# Learned estimates of DFT results for known or invented materials

[ML-HSE06+SOC] In0.9375Al0.0625As/In0.625Al0.3125Ga0.0625As heterostructure, strained to InP (001) (remark: this method failed a lab check): valence band lineup (In0.9375Al0.0625As measured from In0.625Al0.3125Ga0.0625As) = 0.23 eV
[ML-HSE06+SOC] GaP0.1875Sb0.8125/In0.4375Al0.5625As on InP(001) (remark: this method failed a lab check): valence band lineup (GaP0.1875Sb0.8125 measured from In0.4375Al0.5625As) = 0.94 eV
[ML-HSE06+SOC] In0.25Ga0.75As0.3125Sb0.6875/In0.8125Ga0.1875As0.125P0.875 heterostructure, strained to InP (001) (remark: this method failed a lab check): valence band lineup (In0.25Ga0.75As0.3125Sb0.6875 measured from In0.8125Ga0.1875As0.125P0.875) = 1.01 eV
[ML-HSE06+SOC] GaAs0.375Sb0.625/In0.125Ga0.875P heterostructure, strained to InAs0.1875P0.8125 (001) (remark: this method failed a lab check): valence band lineup (GaAs0.375Sb0.625 measured from In0.125Ga0.875P) = 0.52 eV
[ML-HSE06+SOC] In0.9375Ga0.0625P/Hg0.5Cd0.5S0.625Se0.375 on InP(001) (remark: this method failed a lab check): valence band lineup (In0.9375Ga0.0625P measured from Hg0.5Cd0.5S0.625Se0.375) = 0.21 eV
[ML-HSE06+SOC] InAs0.9375P0.0625/In0.4375Al0.3125Ga0.25As heterostructure, strained to InP (001) (remark: this method failed a lab check): valence band lineup (InAs0.9375P0.0625 measured from In0.4375Al0.3125Ga0.25As) = 0.26 eV
[ML-HSE06+SOC] GaAs0.5Sb0.5/CdSe heterostructure, strained to GaAs (001) (remark: this method failed a lab check): valence band lineup (GaAs0.5Sb0.5 measured from CdSe) = 1.19 eV
[ML-HSE06+SOC] GaSb/Zn0.5625Cd0.3125Mg0.125Se0.375Te0.625 heterostructure, strained to InP (001) (remark: this method failed a lab check): valence band lineup (GaSb measured from Zn0.5625Cd0.3125Mg0.125Se0.375Te0.625) = 1.10 eV
[ML-HSE06+SOC] GaP0.9375Sb0.0625/GaAs0.4375Sb0.5625 heterostructure, strained to Si (001) (remark: this method failed a lab check): valence band lineup (GaP0.9375Sb0.0625 measured from GaAs0.4375Sb0.5625) = -1.09 eV
[ML-HSE06+SOC] Al0.5625Ga0.4375As0.875Sb0.125/Al0.5Ga0.5As heterostructure, strained to GaAs (001) (remark: this method failed a lab check): valence band lineup (Al0.5625Ga0.4375As0.875Sb0.125 measured from Al0.5Ga0.5As) = 0.23 eV
[ML-HSE06+SOC] In0.1875Al0.75Ga0.0625As/In0.375Al0.5625Ga0.0625As heterostructure, strained to In0.375Al0.625As (001) (remark: this method failed a lab check): valence band lineup (In0.1875Al0.75Ga0.0625As measured from In0.375Al0.5625Ga0.0625As) = -0.07 eV
[ML-HSE06+SOC] In0.5625Ga0.4375As0.0625Sb0.9375/In0.25Ga0.75As0.75Sb0.25 on Zn0.125Cd0.875Se(001) (remark: this method failed a lab check): valence band lineup (In0.5625Ga0.4375As0.0625Sb0.9375 measured from In0.25Ga0.75As0.75Sb0.25) = 0.49 eV